Estimates, from a fitted model

Columns: ML-estimated thermal conductivity [W/mK]; ML-estimated Young's modulus [gigapascals]; ML-estimated Debye temperature θ_D [K]; ML-estimated heat of formation [eV atom⁻¹]; ML-estimated melting point [kelvin]
bismuth selenochloride [P4/nmm], 0.92, 33, 150, -0.67, 807
ZnGaAlSe4 [I-4], 2.67, 68, 270, -0.92, 1406
Yb<sub>2</sub>Er<sub>2</sub>Si<sub>6</sub>Au<sub>2</sub>S<sub>21</sub>, 1.44, 50, 240, -1.19, 1340
TaNiSb [F-43m], 8.0, 170, 282, -0.28, 1654
Br<sub>2</sub>Cr<sub>2</sub>N<sub>2</sub>O<sub>7</sub>, 2.32, 36, 262, -0.93, 717
IrZnTe<sub>3</sub>, 1.80, 68, 195, -0.35, 1180
Sr<sub>7</sub>B<sub>4</sub>S<sub>13</sub>, 1.31, 52, 277, -1.63, 1260
BaMn<sub>2</sub>O<sub>5</sub>, 2.86, 140, 412, -2.35, 1733
Mg0.92Sr0.08O, 9.5, 260, 807, -3.09, 2485
FeSi<sub>3</sub>, 10.3, 260, 663, -0.24, 1376
GePbS<sub>2</sub>, 0.84, 44, 192, -0.47, 976
LiHoSi, 2.99, 120, 385, -0.65, 1646
Tb<sub>0.06</sub>YbSm<sub>0.94</sub>Se<sub>3</sub> [Cmcm], 0.93, 77, 215, -2.03, 1708
CeOPSe2, 1.23, 58, 221, -1.82, 1306
Ga<sub>3</sub>S<sub>4</sub>, 2.53, 61, 300, -1.04, 1332
Cd<sub>0.22</sub>Hg<sub>0.78</sub>F<sub>2</sub>, 1.13, 49, 199, -1.76, 854
Zn<sub>5</sub>CoSb<sub>3</sub>, 11.0, 90, 264, -0.17, 980
dimagnesium carbide, 20.3, 200, 795, -0.06, 1838
Mo<sub>0.35</sub>Nb<sub>0.65</sub>S<sub>2</sub>, 8.3, 90, 304, -1.10, 1488
Mg<sub>0.05</sub>Ni<sub>0.95</sub>Se, 8.7, 90, 287, -0.42, 1257
Pr<sub>1.9</sub>Yb<sub>0.1</sub>SeO<sub>6</sub>, 2.63, 120, 377, -2.65, 1753
SnBiSe, 0.91, 51, 165, -0.29, 846
Ba<sub>4</sub>Sb<sub>6</sub>H<sub>4</sub>SO<sub>24</sub>, 1.43, 90, 334, -2.00, 1283
CuBiSBr<sub>2</sub>, 0.73, 39, 173, -0.55, 762
YbPrS<sub>3</sub>, 1.29, 90, 273, -2.28, 1829
SrFBaBiSe3, 0.67, 57, 202, -1.95, 1356
P2H8IrCl6, 1.21, 14, 190, -0.58, 341
Co<sub>2</sub>FeAl<sub>0.6</sub>Ga<sub>0.4</sub>, 58, 230, 461, -0.31, 1570
SnMnP<sub>2</sub>, 9.5, 90, 331, -0.23, 1030
SbNdS<sub>3</sub>, 0.83, 61, 249, -1.34, 1239
CuBiTeS, 0.77, 48, 183, -0.27, 960
Hf<sub>0.95</sub>Ta<sub>0.05</sub>C<sub>0.967</sub>, 31.1, 450, 557, -1.09, 4067